About these data: all values are estimated by a machine-learned model of the named method and are neither calculated nor measured. Some random noise has been added.

Q: What is the ML-predicted r2SCAN interface segregation energy (lowest-energy interface site minus semiconductor bulk site) for the Na interstitial at the buried interface of Au (fcc)-covered Si(110) (remark: an idealized interface)? A: -2.1 eV.
[ML-predicted HSE06] The stepwise interstitial binding energy for B at an interstitial site added to a monovacancy with two In substituted in its first shell in silicon (Si) (remark: all defects neutral) is 5.0 eV.
If you need the energy of segregation (dopant at the optimal interface site minus dopant in the semiconductor) for one Ag atom in an interstitial position at the interface that Si(100) forms with Na (remark: an idealized interface), ML-predicted r2SCAN gives -2.01 eV.
ML-predicted HSE06 | a cluster of two Te and one Sn substituted next to a vacancy in diamond cubic Si | total binding energy (neutral cluster relative to all its separate neutral parts, positive if bound) | about 6.2 eV
The ML-predicted HSE06 functional places the neutral complex binding energy for B substituting for Mo adjacent to the Mo vacancy in single-layer MoSe2 at 1.55 eV.
Evaluating the binding energy (positive if they attract) (between neutral defects) for a fluorine–oxygen defect pair (F(Ge)–O(Si)) in zinc-blende Si0.5Ge0.5 (an ordered alloy) with ML-predicted HSE06 gives 1.80 eV.
Checked the ML-predicted r2SCAN bulk-to-interface transfer energy (dopant energy at the best interface site minus that in the semiconductor) for a single H interstitial at the buried interface of amorphous SrO-covered SiGe(100) (remark: an idealized interface; a learned potential made the glass) and got about -0.21 eV.
The ML-predicted r2SCAN data give the relaxed separation work (lower of the values for leaving the impurity on the film or on the substrate) for Nb(110) in contact with Mo2C(111) (ζ-Fe2N structure) across an interface containing 6.1 atoms of Cl per square nanometre (remark: not checked against measurements) as 0.6 J m⁻².
The ML-predicted r²SCAN+rVV10 data give the interfacial work of separation for Cu(111) on HfSiO4(101) (zircon structure) with Cr at a dose of 5.7e14 cm^-2 between them (remark: this method failed a lab check: a work of adhesion's change between two substrates) as about 1.7 J m⁻².
For a system consisting of In(101) on SrO(001) (rock salt structure) with a sheet density of 1.3e15 C atoms per cm² where the two meet (remark: this method failed a lab check: a work of adhesion's change between two substrates), the ML-predicted r²SCAN+rVV10 impurity-modified work of separation is 0.5 J m⁻².
